| Compound | Symmetry | System | Method | Remark | Result |
|---|---|---|---|---|---|
| LaPtAs | No. 59 | (102) face | an ML model of the study of adsorption in HSE06 (starting from r2SCAN's structures) | - | adsorption energy of H by HSE06 -0.66 eV |
| ZnPtO3 | No. 64 | at 300 K | ML-r2SCAN | - | isotopically pure lattice thermal conductivity 12.5 W/(m K) |
| monolayer HfSe2 on TaN(100) | - | - | ML-r2SCAN+rVV10 with HSE06 band edges | this method failed a lab check | electron barrier 0.16 eV |
| PdAs2 contact to Ge(111) | - | - | ML-r2SCAN with HSE06 band edges | this method failed a lab check | electron barrier 0.63 eV |
| NiAs contact to CdSe(000-1) | - | - | ML-r2SCAN | - | interface energy 0.84 J/m² |
| Ag8AuZn2 | No. 12 | (010) face | ML-r2SCAN+rVV10 | - | work function 4.49 eV |
| ZnGa2O4 | Fd-3m | Li on Zn's site | ML-DD-RSH-CAM | further charges may be stable | transition level above valence band (0/-1) 1.82 eV |
| potassium bismuth disulfide (KBiS2) | No. 166 | - | ML-r2SCAN+rVV10 | - | mean lattice thermal conductivity with one isotope of each element at 300 K by the Boltzmann equation in r2SCAN 2.06 W/(m K) |
| InGa7As8 | F-43m | Ga and In on each other's sites, charge: 0 | ML-r2SCAN | - | energy to exchange two nearby atoms -0.23 eV |
| Ni3Au2Ga8 | No. 65 | (110) face | ML-r2SCAN | - | work function 4.48 eV |
| Al(Zr) alloy at 900 K | - | - | ML-r2SCAN | - | free energy of segregation to grain boundaries -0.42 eV |
| SrRh3Al2 | P6/mmm | Al and Rh on each other's sites, charge: 0 | ML-r2SCAN | - | energy to exchange two nearby atoms 1.91 eV |
| C5H5TlClN3O3 | P21212 | N vacancy | ML-HSE06 | further charges may be stable | transition level above valence band (+1/0) 1.58 eV |
| MnZn2 | P4/mmm | - | ML-r2SCAN | - | bulk modulus 87 GPa |
| lanthanum chromate(V) (LaCrO4) | No. 141 | (114) face, from the bulk band edges | ML-r2SCAN+U | - | ionization potential 5.23 eV |
| MgTi4B4N3 | No. 139 | - | ML-r2SCAN | - | shear modulus 187 GPa |
| CaHCl(001) grown on WSe2(0001) | - | - | ML-r2SCAN+rVV10 | this method failed a lab check | work of separation 0.23 J/m² |
| PdS2 monolayer/Rh(110) | - | - | ML-r2SCAN+rVV10 | - | unrelaxed work of separation 2.54 J/m² |
| Mg4GeN4 | No. 2 | - | ML-r2SCAN | without LO-TO splitting | highest zone-center phonon 752 cm-1 |
| Re2WB6 | No. 63 | (021) face | ML-r2SCAN | - | work function 5.01 eV |
| foordite (tin niobate) | - | tin vacancy (V_Sn) diffusion, ion charge: 2, path: the easiest | ML-r2SCAN on a learned potential's paths | - | migration barrier 1.34 eV |
| Zr5Fe6 | No. 65 | - | ML-r2SCAN | - | mean linear thermal expansion at 300 K 8.4 ppm/K |
| SiOS | No. 24 | - | ML-r2SCAN | - | formation energy -1.82 eV/atom |
| Pd(001) on Sr-ended SrVO3(001) (cubic perovskite structure) | - | - | ML-r2SCAN+rVV10 | this method failed a lab check | work of separation 1.43 J/m² |